This document contains no calculations or measurements, only machine-learned estimates of what each named method would give. Some random noise has been added.

For SiGe, ordered as zinc blende (the real alloy is random) with Mn substituting for Ge sitting right next to the Mn interstitial (remark: all defects neutral), the pair binding energy at the ML-HSE06 level of theory is about 2.2 eV.
In the ML-r2SCAN description of Cu(001) in contact with Al-ended 211 MAX-type V2AlC(0001) across an interface containing 0.38 ML of Mg (remark: not checked against measurements), the work of separation is 1.6 J/m2.
Method: ML-r2SCAN; property: bulk-to-interface segregation energy; structure: the Ta interstitial at the boundary between Ge(001) and a film of ScB2 (remark: an idealized interface); value: -2.5 eV.
Note that the ML-HSE06 total association energy (energy released when the vacancy and all dopants come together, all species neutral) for a vacant site bordered by one Al and two P in substitutional positions in germanium is 3.1 eV.
Result for the 1NN complex of Ca at a site normally held by Si with Mn at a site normally held by Si in silicon, ML-HSE06 level, pair binding energy (energy of the isolated neutral defects minus that of the neutral pair): 2.1 eV.
ML-HSE06 pair binding energy (energy of the isolated neutral defects minus that of the neutral pair) for the nearest-neighbour configuration of an extra Au atom between lattice sites and one Be atom in place of a host Si atom in SiGe, ordered as zinc blende (the real alloy is random): 1.3 eV.
Within ML-r2SCAN, the interface segregation energy (referenced to the dopant inside the semiconductor, negative if the best interface site attracts it) for a single Ge atom replacing Si in the interfacial region of La/Si(110) (remark: an idealized interface) comes to -0.2 eV.
For the neutral complex binding energy of the Sn-on-Si substitution adjacent to interstitial Ta in SiGe, ordered as zinc blende (the real alloy is random), ML-HSE06 yields 0.16 eV.
Method: ML-HSE06; property: neutral-state binding energy; structure: a single P atom replacing Ge and N at a site normally held by Ge side by side in SiGe (F-43m); value: about 1.1 eV.
